Task: estimate the ML-r2SCAN and HSE06 result for Ge(SeO3)2 (space group P21/c).
Answer: total (electronic + ionic) dielectric constant 7

Task: estimate the ML-r2SCAN+U and HSE06 result for rhombohedral Cr2 Nd3 S9 Y1 (space group R3).
Answer: total (electronic + ionic) dielectric constant 20

Task: estimate the ML-r2SCAN+U and HSE06 result for tetragonal Ba2 O6 W1 Zr1 (space group I4/mmm).
Answer: total (electronic + ionic) dielectric constant 27

Q: What does ML-r2SCAN meta-GGA give for monoclinic Ir2 Mg2 O7 (space group C2/m)?
A: The total (electronic + ionic) dielectric constant is 22.

Q: What does ML-r2SCANh give for Mg2SnSiN4 (space group Pmn21)?
A: The total (electronic + ionic) dielectric constant is 9.

Q: What does ML-r2SCAN meta-GGA give for monoclinic O6 Pd1 Sr2 Zr1 (space group P21/c)?
A: The total (electronic + ionic) dielectric constant is 24.

Task: estimate the ML-r2SCAN meta-GGA result for triclinic Co3 O24 V8 (space group P-1).
Answer: total (electronic + ionic) dielectric constant 15

Q: What does ML-r2SCAN+U and HSE06 give for rhombohedral Ca1 Cr1 Cu1 F7 (space group R-3c)?
A: The total (electronic + ionic) dielectric constant is 6.3.

Task: estimate the ML-r2SCAN and PBEsol+U result for Ca7O6S (space group R-3).
Answer: total (electronic + ionic) dielectric constant 14

Q: What does ML-r2SCAN+rVV10 and HSE06 give for Ge12H16NiN2O8 (space group Imm2)?
A: The total (electronic + ionic) dielectric constant is 5.6.

Task: estimate the ML-r2SCAN meta-GGA result for Ca2Sn3O8 (space group P63mc).
Answer: total (electronic + ionic) dielectric constant 9

Task: estimate the ML-r2SCAN+U and HSE06 result for AgFeW2O8 (space group P2/c).
Answer: total (electronic + ionic) dielectric constant 18

Q: What does ML-r2SCAN and r2SCAN+rVV10 give for orthorhombic As4 Ca3 Ga2 (space group Pnnm)?
A: The total (electronic + ionic) dielectric constant is 18.

Task: estimate the ML-r2SCAN+U, with HSE06's ε∞ result for orthorhombic Co1 O8 Sb2 Zn2 (space group Cmce).
Answer: total (electronic + ionic) dielectric constant 11

Q: What does ML-r2SCAN and r2SCAN+rVV10 give for orthorhombic Pr1 Rb1 S2 (space group Pbcn)?
A: The total (electronic + ionic) dielectric constant is 12.

Q: What does ML-r2SCAN0 give for monoclinic O8 Se3 Ti1 (space group C2/m)?
A: The total (electronic + ionic) dielectric constant is 23.

Task: estimate the ML-r2SCAN meta-GGA result for monoclinic Cs2 O6 Pt1 Tl2 (space group C2/m).
Answer: total (electronic + ionic) dielectric constant 12

Task: estimate the ML-HSE06 hybrid DFT result for Ca3MoO6 (space group R-3).
Answer: total (electronic + ionic) dielectric constant 15

Q: What does ML-r2SCAN+U+rVV10 and HSE06 give for monoclinic Cl6 Co1 K3 Na1 (space group C2/c)?
A: The total (electronic + ionic) dielectric constant is 5.6.

Task: estimate the ML-r2SCAN meta-GGA result for Cd2Ti5O12 (space group P212121).
Answer: total (electronic + ionic) dielectric constant 45

Task: estimate the ML-r2SCAN+U and HSE06 result for monoclinic F7 Fe1 Mg1 Pb1 (space group P21/c).
Answer: total (electronic + ionic) dielectric constant 13

Q: What does ML-r2SCAN meta-GGA give for orthorhombic As2 Mg1 Sn1 (space group Pna21)?
A: The total (electronic + ionic) dielectric constant is 12.

Task: estimate the ML-r2SCAN+U and HSE06 result for Li3Sc7V3Fe3O27 (space group P-1).
Answer: total (electronic + ionic) dielectric constant 22

Q: What does ML-r2SCANh give for monoclinic Hf2 O6 Po1 (space group C2/c)?
A: The total (electronic + ionic) dielectric constant is 34.

Task: estimate the ML-r2SCAN and r2SCAN+rVV10 result for monoclinic Hg1 Li2 Se2 Si1 Te2 (space group C2).
Answer: total (electronic + ionic) dielectric constant 11

Task: estimate the ML-r2SCAN+U and HSE06 result for tetragonal Li6 O10 Ti1 V2 (space group P42212).
Answer: total (electronic + ionic) dielectric constant 15

Q: What does ML-r2SCAN meta-GGA give for triclinic As6 O11 Sr2 (space group P1)?
A: The total (electronic + ionic) dielectric constant is 11.

Task: estimate the ML-r2SCAN meta-GGA result for triclinic Lu4 Te12 Zr3 (space group P1).
Answer: total (electronic + ionic) dielectric constant 23

Q: What does ML-r2SCAN meta-GGA give for trigonal O4 Pd1 Ti1 (space group P3121)?
A: The total (electronic + ionic) dielectric constant is 20.

Q: What does ML-r2SCAN and r2SCAN+rVV10 give for NbF4 (space group R-3)?
A: The total (electronic + ionic) dielectric constant is 7.

Task: estimate the ML-r2SCAN and HSE06 result for monoclinic Ge2 N2 Nb1 Nd1 O5 (space group P21/c).
Answer: total (electronic + ionic) dielectric constant 17

Task: estimate the ML-r2SCAN meta-GGA result for triclinic Lu2 Nd1 O36 Y21 (space group P-1).
Answer: total (electronic + ionic) dielectric constant 13